Estimated by a model fitted to DFT

fluorite-type cobalt disilicide, Hf–vacancy pair moving on the Co sublattice / surrogate r²SCAN / migration barrier 2.69 eV
3C-silicon carbide (F4̄3m), Be–N defect pair (Be_C–Nᵢ) / ML-estimated HSE06 (remark: shallow levels aren't counted) / charge-state transition level (+3/+1) under the CBM 1.86 eV